Properties predicted by machine learning for possibly hypothetical materials:

| crystal | symmetry | case | theory | remark | result |
|---|---|---|---|---|---|
| amorphous Si49Al41Y10 oxide | - | - | ML-r2SCAN | a learned potential made the glass | static relative permittivity ε_r 6.55 |
| Cr1 Nb1 Ta6 W10 | P21/m, no. 11 | - | ML-HSE06 | - | estimated band gap 0.00 eV |
| Na2 O3 Ru1 | C2/m, no. 12 | - | ML-HSE06 | - | estimated band gap 1.94 eV |
| Li2TiAg2TeO6 | P-1 | - | ML-r2SCAN | - | electronic part of the relative permittivity at the r²SCAN level 5.44 |
| tetragonal Nb5Se4 (110)/cubic Sc4C3 (110) contact | - | - | ML-r2SCAN+rVV10 with HSE06 band edges | this method failed a lab check | electron Schottky barrier 0.82 eV |
| CuTeF | Pmn21 | - | ML-r2SCAN | - | unscreened plasma frequency 3.70 eV |
| Pr2SiSe | I41/amd | (112) surface | ML-r2SCAN | - | E_surf 0.78 J/m2 |
| interface between Os (0001) and AlN (11−20) (wurtzite structure) | - | - | ML-r2SCAN+rVV10 | this method failed a lab check | W_sep 2.43 J/m2 |
| Ba2 F12 Fr1 La2 Rb1 | P2/c, no. 13 | - | ML-HSE06 | - | estimated band gap 8.45 eV |
| Ge3 S1 Th1(11-20) slab | P63/mmc, no. 194 | - | ML-r2SCAN | - | E_surf 0.73 J/m2 |
| potassium lithium sulphate (KLiSO4) | Pna21, no. 33 | Vac(K) migration, ion charge: 2, path: the easiest | ML-HSE06 on a learned potential's paths | - | migration energy ΔE_m 0.54 eV |
| amorphous WCH (atomic ratio W:C:H = 19:32:49, 2.086 g/cm3) | - | - | ML-r2SCAN+rVV10 | a learned potential made the glass | E 167 GPa |
| Ag3 Ca3 Cl8 Cs1 S1 | P2/c, no. 13 | - | ML-r2SCAN+rVV10 | - | ΔE_f -1.96 eV atom⁻¹ |
| Ti2MoCo9 | P4/mmm | - | ML-r2SCAN | - | ΔE_f -0.06 eV atom⁻¹ |
| Fm-3m BaF2(111) on I-42d CuGaS2(103) | - | - | ML-r2SCAN+rVV10 with HSE06 band edges | - | VBO (film − the substrate) -4.28 eV |
| nickel(II) hexachlorostannate(IV) (NiSnCl6) | R-3, no. 148 | (10-11) face, from the bulk band edges | ML-r2SCAN+U | - | E_vac − E_VBM 8.23 eV |
| C1 Nb1 S4 | P-1, no. 2 | - | ML-HSE06 | - | estimated band gap 1.12 eV |
| Cl1 Nb1 S1 | P-62m, no. 189 | - | ML-r2SCAN | - | estimated band gap 0.51 eV |
| Al1 Ga1 O9 Sc4(10-1) slab | P-1, no. 2 | from the bulk band edges | ML-HSE06 | - | E_vac − E_VBM 7.03 eV |
| Bi1 La3 O14 Sn4 | R-3m, no. 166 | - | ML-HSE06 | - | high-frequency dielectric constant 4.26 |
| bilayer PtTe3 | - | - | ML-r2SCAN+rVV10 | this method failed a lab check | work of separation W_sep 0.497 J/m2 |
| amorphous Sn–Ge–O (22.7 at.% Sn, 10.7 at.% Ge and 66.7 at.% O) | - | - | ML-r2SCAN | a learned potential made the glass | static relative permittivity ε_r 12.7 |
| Al alloyed with Sn (T = 700 K) | - | - | ML-r2SCAN | - | free energy of grain boundary segregation -0.66 eV |
| GdV3O9 | P21/m | - | ML-r2SCAN+rVV10 | - | electron effective mass 3.9 m0 |